Learned estimates of DFT results for known or invented materials.

We ran ML-r2SCAN+rVV10 on amorphous Ga–Sb–Se (12 at.% Ga, 4 at.% Sb and 84 at.% Se) (remark: a learned potential made the glass) and found that its formation energy per atom is -0.11 eV atom⁻¹.
We ran ML-HSE06 on the (101̄0) surface plane of Pb₄ScNb₃O₁₃ (R3m) (from the bulk band edges) and found that its valence band maximum below the vacuum level is 6.55 eV.
When interstitial Ni in PbGeTe2 (R-3m) is calculated with an ML model of the study of a defect (r2SCAN+rVV10, against HSE06's band edges) (remark: further charges may be stable), the defect formation energy at mid-gap under the most favorable growth conditions is 1.19 eV.
When amorphous Ag73Mg27 oxynitride with 46% N is calculated with ML-r2SCAN (remark: a learned potential made the glass), the static dielectric constant ε0 is 16.9.